ML-r2SCAN+rVV10 predicts that AgZr4Te5 [I4/mmm] has an imaginary dielectric function ε2 (interband only) at 1.5 eV of 13.5.
ML-r²SCAN predicts that Na3NiPd9Au3 [Pnma] has an imaginary dielectric function ε2 (interband only) at 1.5 eV of 24.6.
ML-r²SCAN gives Tm3NiIn3Ga2 [P-62m] an imaginary dielectric function ε2 (interband only) at 1.5 eV of 28.8.
ML-r²SCAN predicts that Ba3Ag7In2 [I4mm] has an imaginary dielectric function ε2 (interband only) at 1.5 eV of 21.1.
ML-r²SCAN predicts that Ca2GaSi2 [Cmmm] has an imaginary dielectric function ε2 (interband only) at 1.5 eV of 12.4.
ML-r²SCAN predicts that La6Zr4Ge13Bi3Pd14 [P-4m2] has an imaginary dielectric function ε2 (interband only) at 1.5 eV of 20.8.
ML-r²SCAN predicts that Ga2Al2Sb [P4/mbm] has an imaginary dielectric function ε2 (interband only) at 1.5 eV of 47.2.
ML-r²SCAN predicts that Ca2Pd4GaSn3 [P-4m2] has an imaginary dielectric function ε2 (interband only) at 1.5 eV of 16.3.
ML-r²SCAN gives Y18Ni4Sb5As6N9 [C2/m] an imaginary dielectric function ε2 (interband only) at 1.5 eV of 9.1.
ML-r²SCAN gives MnPt2Zn [P23] an imaginary dielectric function ε2 (interband only) at 1.5 eV of 32.7.
ML-r²SCAN gives YbFe2Ga2 [P-3m1] an imaginary dielectric function ε2 (interband only) at 1.5 eV of 23.5.
ML-r²SCAN predicts that V2Co2Ag [P4/mbm] has an imaginary dielectric function ε2 (interband only) at 1.5 eV of 34.7.
ML-r²SCAN predicts that Ta3NiSn2Bi2Pd8 [P3m1] has an imaginary dielectric function ε2 (interband only) at 1.5 eV of 26.9.
ML-r²SCAN predicts that Sr2Ga2CuNi [Ama2] has an imaginary dielectric function ε2 (interband only) at 1.5 eV of 19.0.
ML-r²SCAN predicts that InPtTi3 [P63/mmc] has an imaginary dielectric function ε2 (interband only) at 1.5 eV of 28.4.
ML-r²SCAN gives Y2NbNiRh2Al3 [Amm2] an imaginary dielectric function ε2 (interband only) at 1.5 eV of 28.0.
ML-r²SCAN predicts that BaP2AlO [P4/mmm] has an imaginary dielectric function ε2 (interband only) at 1.5 eV of 1.14.
ML-r²SCAN gives MgSc4Ti3Fe4Ni6 [P4/mmm] an imaginary dielectric function ε2 (interband only) at 1.5 eV of 23.1.
ML-r²SCAN predicts that LaMg2Zn2P6Au8 [P4mm] has an imaginary dielectric function ε2 (interband only) at 1.5 eV of 11.9.
ML-r²SCAN predicts that YAgSi [P-62m] has an imaginary dielectric function ε2 (interband only) at 1.5 eV of 19.8.
ML-r²SCAN predicts that Al2Co3Si4 [Cmce] has an imaginary dielectric function ε2 (interband only) at 1.5 eV of 19.1.
ML-r²SCAN predicts that YAu4Zn6 [P-6m2] has an imaginary dielectric function ε2 (interband only) at 1.5 eV of 26.2.
ML-r²SCAN predicts that AgGeTe3 [R3m] has an imaginary dielectric function ε2 (interband only) at 1.5 eV of 18.3.
ML-r²SCAN gives Y2Sn2Al [Immm] an imaginary dielectric function ε2 (interband only) at 1.5 eV of 21.0.
ML-r²SCAN gives TaRhIrZn [P2] an imaginary dielectric function ε2 (interband only) at 1.5 eV of 20.1.
ML-r²SCAN predicts that AgIr3P2 [C2/m] has an imaginary dielectric function ε2 (interband only) at 1.5 eV of 22.4.
ML-r2SCAN+rVV10 gives GeMg3 [Pmmn] an imaginary dielectric function ε2 (interband only) at 1.5 eV of 32.8.
ML-r²SCAN predicts that HfTa4Cu [P-3m1] has an imaginary dielectric function ε2 (interband only) at 1.5 eV of 29.0.
ML-r²SCAN gives Y8SnGe3Pt12 [Ama2] an imaginary dielectric function ε2 (interband only) at 1.5 eV of 22.2.
ML-r²SCAN predicts that LuVGa5 [P4/mmm] has an imaginary dielectric function ε2 (interband only) at 1.5 eV of 27.6.
ML-r²SCAN gives S2SrAg3 [P4/mmm] an imaginary dielectric function ε2 (interband only) at 1.5 eV of 2.32.
ML-r²SCAN gives ScSiGeIr [Immm] an imaginary dielectric function ε2 (interband only) at 1.5 eV of 17.1.